Output of a DFT surrogate (not first-principles results).

[ML-DFT-r2SCAN] Bi3Ta gate on a-HfO2 (remark: a learned potential made the glass): rigid work of separation = 0.26 J/m2
[ML-DFT-r2SCAN] crystalline W3TiN4 gate on a-HfO2 (remark: a learned potential made the glass): rigid work of separation = 2.39 J/m2
[ML-DFT-r2SCAN] NbPd gate on a-HfO2 (remark: a learned potential made the glass): rigid work of separation = 2.24 J/m2
[ML-DFT-r2SCAN] largely disordered OsPb on amorphous HfO2 (remark: a learned potential made the glass): rigid work of separation = 0.43 J/m2
[ML-DFT-r2SCAN] Os3Ta gate on a-Al2O3 (remark: a learned potential made the glass): rigid work of separation = 2.35 J/m2
[ML-DFT-r2SCAN] crystalline Ta3Be on amorphous Al2O3 with 4.5 O/nm² between them (remark: a learned potential made the glass): rigid work of separation = 2.46 J/m2
[ML-DFT-r2SCAN] V3Ba on amorphous HfO2 with 2 O/nm² between them (remark: a learned potential made the glass): rigid work of separation = 2.57 J/m2
[ML-DFT-r2SCAN] TcTi gate on a-Al2O3 (remark: a learned potential made the glass): rigid work of separation = 3.04 J/m2
[ML-DFT-r2SCAN] W3Cd on amorphous HfSiO4 (remark: a learned potential made the glass): rigid work of separation = 0.79 J/m2
[ML-DFT-r2SCAN] Ba3Ni gate on a-Al2O3 (remark: a learned potential made the glass): rigid work of separation = 2.21 J/m2
[ML-DFT-r2SCAN] BeNb gate on a-SiO2 (remark: a learned potential made the glass): rigid work of separation = 2.19 J/m2
[ML-DFT-r2SCAN] crystalline Ta3ZnN4 on amorphous HfO2 with 7 O/nm² between them (remark: a learned potential made the glass): rigid work of separation = 4.40 J/m2
[ML-DFT-r2SCAN] WZr gate on a-ZrO2 (remark: a learned potential made the glass): rigid work of separation = 3.81 J/m2
[ML-DFT-r2SCAN] MoTa gate on a-Al2O3, interfacial oxygen 7 nm⁻² (remark: a learned potential made the glass): rigid work of separation = 2.02 J/m2
[ML-DFT-r2SCAN] BiGa gate on a-Al2O3, interfacial oxygen 7 nm⁻² (remark: a learned potential made the glass): rigid work of separation = 2.25 J/m2
[ML-DFT-r2SCAN] Hf3Mn gate on a-HfO2 (remark: a learned potential made the glass): rigid work of separation = 3.79 J/m2
[ML-DFT-r2SCAN] largely disordered Pb3Al gate on a-Al2O3, interfacial oxygen 2 nm⁻² (remark: a learned potential made the glass): rigid work of separation = 1.85 J/m2
[ML-DFT-r2SCAN] MgMn3 gate on a-ZrO2 (remark: a learned potential made the glass): rigid work of separation = 2.21 J/m2
[ML-DFT-r2SCAN] Mn3Ag gate on a-SiO2 (remark: a learned potential made the glass): rigid work of separation = 0.35 J/m2
[ML-DFT-r2SCAN] Ni3Ru gate on a-ZrO2 (remark: a learned potential made the glass): rigid work of separation = 1.98 J/m2
[ML-DFT-r2SCAN] Tc3Be gate on a-ZrO2 (remark: a learned potential made the glass): rigid work of separation = 2.84 J/m2
[ML-DFT-r2SCAN] crystalline NbMgN2 gate on a-Al2O3 (remark: a learned potential made the glass): rigid work of separation = 1.51 J/m2
[ML-DFT-r2SCAN] crystalline W3AgN4 gate on a-ZrO2 (remark: a learned potential made the glass): rigid work of separation = 1.75 J/m2
[ML-DFT-r2SCAN] crystalline W3MoC4 gate on a-Al2O3, interfacial oxygen 7 nm⁻² (remark: a learned potential made the glass): rigid work of separation = 1.74 J/m2